Nb4N5 on Ga2AsSb(110) was studied in ML-r2SCAN with HSE06 band edges (remark: this method failed a lab check), where its electron barrier equals 0.19 eV.
K on top of GaN(0001) was studied in ML-r2SCAN with HSE06 band edges (remark: this method failed a lab check), where its electron barrier equals -0.03 eV.
Within ML-r2SCAN with HSE06 band edges, Zr3Au on InP(110) (remark: this method failed a lab check) is found to have an electron barrier of 0.31 eV.
Within ML-r2SCAN with HSE06 band edges, LaPt₂ on top of c-BN(110) (remark: this method failed a lab check) is found to have an electron barrier of 2.18 eV.
ScPd₂Ga on top of β-Ga₂O₃(100) was studied in ML-r2SCAN with HSE06 band edges (remark: this method failed a lab check), where its electron barrier equals 0.10 eV.
Within ML-r2SCAN with HSE06 band edges, MgIn on Si(111), with segregated Ir (remark: this method failed a lab check) is found to have an electron barrier of 0.52 eV.
ZrBi on top of GaN(000-1) was studied in ML-r2SCAN with HSE06 band edges (remark: this method failed a lab check), where its electron barrier equals 0.24 eV.
Within ML-r2SCAN with HSE06 band edges, ErAu2 on InAs(001) (remark: this method failed a lab check; 4f levels left out) is found to have an electron barrier of -0.64 eV.
ErH₂ on top of Cd₂SeTe(110) was studied in ML-r2SCAN with HSE06 band edges (remark: this method failed a lab check; 4f levels left out), where its electron barrier equals -0.33 eV.
Within ML-r2SCAN with HSE06 band edges, PdGa on 4H-SiC(000-1) (remark: this method failed a lab check) is found to have an electron barrier of 1.76 eV.
GdB₆ on top of Si(111) was studied in ML-r2SCAN with HSE06 band edges (remark: this method failed a lab check; 4f levels left out), where its electron barrier equals 0.45 eV.
Within ML-r2SCAN with HSE06 band edges, HfNi₂Si₂ on top of Si(001), with interfacial Pd (remark: this method failed a lab check) is found to have an electron barrier of 0.57 eV.
Nb₄N₅ on top of AlSb(110) was studied in ML-r2SCAN with HSE06 band edges (remark: this method failed a lab check), where its electron barrier equals 1.05 eV.
ZrNi on top of Ge(110) was studied in ML-r2SCAN with HSE06 band edges (remark: this method failed a lab check), where its electron barrier equals 0.49 eV.
Within ML-r2SCAN with HSE06 band edges, AuCu₃ on top of InP(001) (remark: this method failed a lab check) is found to have an electron barrier of 0.41 eV.
VIr on ZnSe(110) was studied in ML-r2SCAN with HSE06 band edges (remark: this method failed a lab check), where its electron barrier equals 0.80 eV.
Within ML-r2SCAN with HSE06 band edges, IrSn₂ on top of InGaAs₂(110) (remark: this method failed a lab check) is found to have an electron barrier of 0.04 eV.
Within ML-r2SCAN with HSE06 band edges, ScNi₂Ga on top of AlGaN₂(000-1) (remark: this method failed a lab check) is found to have an electron barrier of 1.39 eV.
ZrNi₂Ga on top of AlSb(110) was studied in ML-r2SCAN with HSE06 band edges (remark: this method failed a lab check), where its electron barrier equals 0.78 eV.
Gd₃Si₅ on top of Ge(001) was studied in ML-r2SCAN with HSE06 band edges (remark: this method failed a lab check; 4f levels left out), where its electron barrier equals 0.27 eV.
Within ML-r2SCAN with HSE06 band edges, Ti₂N on top of Si(110), with interfacial Zr (remark: this method failed a lab check) is found to have an electron barrier of 0.35 eV.
Hf₅Si₃ on top of Si(001), with interfacial Pd was studied in ML-r2SCAN with HSE06 band edges (remark: this method failed a lab check), where its electron barrier equals 0.41 eV.
Within ML-r2SCAN with HSE06 band edges, ReSi on top of ZnO(0001) (remark: this method failed a lab check) is found to have an electron barrier of -0.76 eV.
Nb3Au2 on diamond(110) was studied in ML-r2SCAN with HSE06 band edges (remark: this method failed a lab check), where its electron barrier equals 4.39 eV.